Rough figures, taken from calculations and perturbed at random.

Note that the approximate DFT (r2SCAN) energy relative to the main interface site (in place of Ga, in the fourth atomic layer of In0.5Ga0.5As) for B substituting for Al, Ga or In at the In0.5Al0.5As/In0.5Ga0.5As(001) interface (1.44·10¹⁴ at./cm²) is 0.0 eV.
For a hafnium–oxygen defect pair (Hf_Y–O_i) in cubic yttrium oxide, the binding energy (positive if they attract) (between neutral defects) at the approximate hybrid DFT (HSE06) level of theory is about 3.27 eV.
Evaluating the binding energy (positive if they attract) (between neutral defects) for a chlorine–vacancy defect pair (ClO–VZn) in ZnO (zinc oxide) with approximate hybrid DFT (HSE06) gives 3.3 eV.
With exchange and correlation described by approximate DFT (r2SCAN), the upper bound on the migration barrier (in all three dimensions) for migration of the tin interstitial in α-quartz germanium dioxide (q = +4) (remark: r2SCAN's barrier changed by -0.35 eV from the smaller supercell to the larger, so it may not be converged in the cell's size) is about 1.61 eV.
The table lists the approximate hybrid DFT (HSE06) migration barrier (in all three dimensions) for migration of the gold interstitial in monoclinic hafnium oxide (q = +3) as about 3.32 eV.
The value we adopt for the approximate hybrid DFT (HSE06) binding energy (positive if they attract) (Zr_Hf(0) + Cu_i(+2) → Zr_Hf–Cu_i(+2)) of a zirconium–copper defect pair (Zr_Hf–Cu_i) in monoclinic hafnium oxide is -0.27 eV.
Turning to an aluminum–antimony defect pair (AlSn–SbSn) in rutile tin dioxide (P42/mnm), the approximate DFT (r2SCAN) lowest energy found relative to the nearest pair (charge 0, 4.76 Å apart) amounts to about 0.24 eV.
The short answer is that the approximate hybrid DFT (HSE06) binding energy (positive if they attract) (between neutral defects) for a fluorine–nitrogen defect pair (FO–NO) in bixbyite indium oxide is 1.27 eV.
The approximate r2SCAN+rVV10 with HSE06 band edges value of the conduction offset (film less substrate) for cubic MgTe2 (110) deposited on tetragonal BaTiO3 (110) is about 1.12 eV.
What does approximate hybrid DFT (HSE06) give for the metastable transition level below conduction band (+1/0) of an arsenic–oxygen defect pair (As_Si–O_i) in 4H-silicon carbide? about 0.28 eV.
The approximate hybrid DFT (HSE06) number for the binding energy (positive if they attract) (Mg_Ti(-2) + Nb_Ti(+1) → Mg_Ti–Nb_Ti(-1)) of a magnesium–niobium defect pair (MgTi–NbTi) in anatase titanium dioxide (I41/amd) is 0.7 eV.
The segregation energy from the bulk that approximate r2SCAN (VASP, relaxed) assigns to sample 1 of the Si/amorphous Ti0.62Si0.38 junction with Si replaced by Al at site 12 of the film (neighbour shell of 8 Ti and 1 Si) is about 0.10 eV.
The approximate DFT (r2SCAN) value of the top of the highest hop in which the guest moves for Ge migration by the vacancy mechanism in Ti (P63/mmc, hcp, on Ti's site, paired with a vacancy of Ti) is about 0.9 eV.
Within the approximate r2SCAN+rVV10 with HSE06 band edges approximation, the hole barrier from the lower sheet into the upper for 1L-MoS2/1L-In2Se3-tet (remark: this method failed a lab check: barrier for holes) takes the value 0.82 eV.
